Compound & Theory & Remark & n-type Schottky barrier [eV] \\
\hline
I4$_1$/amd YSi$_2$(101) contact to Pna2$_1$ BiInO$_3$(110) & ML-r2SCAN+rVV10 with HSE06 band edges & this method failed a lab check & 1.4 \\
Fm-3m TiN(100) contact to F-43m ScAuSn(110) & ML-r2SCAN+rVV10 with HSE06 band edges & this method failed a lab check & 0.4 \\
Fm-3m TiN(100) contact to C2/c Al$_2$Ge$_2$O$_7$(100) & ML-r2SCAN+rVV10 with HSE06 band edges & this method failed a lab check & 1.5 \\
Fm-3m PaAs(100) contact to F-43m AlAs(100), coincidence cell 2 & ML-r2SCAN+rVV10 with HSE06 band edges & this method failed a lab check & 0.9 \\
Pmmn Cu3Sn(001) on R-3m GeSb2Te4(0001) & ML-r2SCAN+rVV10 with HSE06 band edges & this method failed a lab check & 0.0 \\
I4$_1$/amd YSi$_2$(103) contact to P-3m1 Ge$_2$Sb$_2$Te$_5$(0001) & ML-r2SCAN+rVV10 with HSE06 band edges & this method failed a lab check & 0.0 \\
I41/amd YSi2(103) on P-3c1 Mg4Nb2O9(0001) & ML-r2SCAN+rVV10 with HSE06 band edges & this method failed a lab check & 1.6 \\
Fm-3m Cu(110) on R-3m LaCuO2(11-20) & ML-r2SCAN+rVV10 with HSE06 band edges & this method failed a lab check & 1.4 \\
P4/mmm FePt(001) contact to Pnma SnSe(100) & ML-r2SCAN+rVV10 with HSE06 band edges & this method failed a lab check & 0.1 \\
Fm-3m GdSb(100) contact to P6$_3$/mmc BaAgP(10-10) & ML-r2SCAN+rVV10 with HSE06 band edges & this method failed a lab check; 4f levels left out & 0.7 \\
Im-3m Mo(110) contact to P2$_1$/c La$_2$SiO$_5$(100) & ML-r2SCAN+rVV10 with HSE06 band edges & this method failed a lab check & 2.1 \\
I4/mmm TiAl$_3$(001) contact to Fm-3m GeTe(111) & ML-r2SCAN+rVV10 with HSE06 band edges & this method failed a lab check & 0.2 \\
P6$_3$22 Ni$_3$N(11-21) contact to R-3c FeBO$_3$(0001) & ML-r2SCAN+rVV10 with HSE06 band edges & this method failed a lab check & 1.1 \\
P6$_3$/mmc AlTi$_4$N$_3$(0001) contact to Fm-3m Rb$_2$Te(110) & ML-r2SCAN+rVV10 with HSE06 band edges & this method failed a lab check & 0.1 \\
Pbam Ti$_9$Se$_2$(100) contact to R-3c GaF$_3$(01-12) & ML-r2SCAN+rVV10 with HSE06 band edges & this method failed a lab check & 1.0 \\
Fm-3m TiC(100) contact to Pnma Sb$_2$Se$_3$(100), coincidence cell 2 & ML-r2SCAN+rVV10 with HSE06 band edges & this method failed a lab check & 0.4 \\
P-3m1 ZrTe$_2$(0001) contact to F-43m AlAs(110) & ML-r2SCAN+rVV10 with HSE06 band edges & this method failed a lab check & 1.2 \\
P63/mmc Nb4AlC3(0001) on F-43m DyNiSb(110) & ML-r2SCAN+rVV10 with HSE06 band edges & this method failed a lab check; 4f levels left out & 0.1 \\
Fd-3m ZrMo2(100) on F-43m GaP(110) & ML-r2SCAN+rVV10 with HSE06 band edges & this method failed a lab check & 1.2 \\
Pbcn Mo$_2$C(101) contact to Cmc2$_1$ Bi$_2$GeO$_5$(100) & ML-r2SCAN+rVV10 with HSE06 band edges & this method failed a lab check & 0.9 \\
P6/mmm TaB$_2$(10-12) contact to Pmc2$_1$ AlInN$_2$(010) [wurtzite (10-10)] & ML-r2SCAN+rVV10 with HSE06 band edges & this method failed a lab check & 0.4 \\
Fm-3m Al(100) contact to I4/mmm SrO$_2$(001) & ML-r2SCAN+rVV10 with HSE06 band edges & this method failed a lab check & 2.4 \\
Pbcn Mo$_2$C(010) contact to R-3m B$_6$O(10-11) & ML-r2SCAN+rVV10 with HSE06 band edges & this method failed a lab check & 1.2 \\
P4$_2$/mnm MoO$_2$(101) contact to F-43m TaRuSb(100) & ML-r2SCAN+rVV10 with HSE06 band edges & this method failed a lab check & 0.5 \\
Pm-3m PdCu$_3$(110) contact to R-3m BaNiF$_6$(11-20) & ML-r2SCAN+rVV10 with HSE06 band edges & this method failed a lab check & 0.5 \\
Pm-3m CoGa(110) contact to P4/mmm K$_2$PdCl$_4$(001) & ML-r2SCAN+rVV10 with HSE06 band edges & this method failed a lab check & 1.9 \\
P4$_2$/mnm TaO$_2$(100) contact to P-3m1 La$_2$O$_3$(0001) & ML-r2SCAN+rVV10 with HSE06 band edges & this method failed a lab check & 1.4 \\
Pm-3m LiTl(110) contact to R-3m SnSb$_2$Te$_4$(0001) & ML-r2SCAN+rVV10 with HSE06 band edges & this method failed a lab check & -0.3 \\
Pm-3m ScPt3(110) on F-43m InSb(110) & ML-r2SCAN+rVV10 with HSE06 band edges & this method failed a lab check & -0.1 \\
Fm-3m YH$_2$(110) contact to Pnma Ca$_2$Sn(001) & ML-r2SCAN+rVV10 with HSE06 band edges & this method failed a lab check & 0.3 \\
P6$_3$/mmc Ti$_2$AlC(0001) contact to P-3m1 La$_2$O$_3$(0001) & ML-r2SCAN+rVV10 with HSE06 band edges & this method failed a lab check & 0.7 \\
P4$_2$/mnm RuO$_2$(100) contact to Pm-3m BaZrO$_3$(100), coincidence cell 2 & ML-r2SCAN+rVV10 with HSE06 band edges & this method failed a lab check & 2.8 \\